A fitted model's guesses for possibly hypothetical materials (not calculations).

When PdSc/a-Al₂O₃, with 2 O/nm² at the interface is calculated with ML-r2SCAN (remark: a learned potential made the glass; this method failed a lab check), the eWF is 3.67 eV. When LaSi/a-HfSiO₄ is calculated with ML-r2SCAN (remark: a learned potential made the glass; this method failed a lab check), the eWF is 3.70 eV. When crystalline Zr₃TaN₄/a-ZrO₂ is calculated with ML-r2SCAN (remark: a learned potential made the glass; this method failed a lab check), the eWF is 3.73 eV. We ran ML-r2SCAN on crystalline Nb₃Ru/a-SiO₂ (remark: a learned potential made the glass; this method failed a lab check) and found that its eWF is 4.06 eV. We ran ML-r2SCAN on crystalline NbC/a-HfSiO₄, with 2 O/nm² at the interface (remark: a learned potential made the glass; this method failed a lab check) and found that its eWF is 5.36 eV. When Ti₃Rh/a-SiO₂ is calculated with ML-r2SCAN (remark: a learned potential made the glass; this method failed a lab check), the eWF is 3.78 eV. We ran ML-r2SCAN on BaCd/a-Al₂O₃, with 4.5 O/nm² at the interface (remark: a learned potential made the glass; this method failed a lab check) and found that its eWF is 3.40 eV. When crystalline HfTiN2 on amorphous Al2O3 is calculated with ML-r2SCAN (remark: a learned potential made the glass; this method failed a lab check), the eWF is 3.22 eV.